Rough figures, taken from calculations and perturbed at random

1. hexagonal GaN, vacancy on the N sublattice adjacent to the Fe_Ga substitutional defect: approximate HSE06 stabilization energy of the pair in Fe_Ga(0) + v_N(+3) → Fe_Ga–v_N(+3) 0.4 eV